ML-r2SCAN meta-GGA predicts that Sr2GeN2F2 (space group No. 164) (at 300 K) has a frequency below which heat is carried (50%) of 75.2 cm-1. ML-r2SCAN meta-GGA predicts that La3SbO3 (space group No. 12) (at 300 K) has a frequency below which heat is carried (50%) of 43.9 cm-1.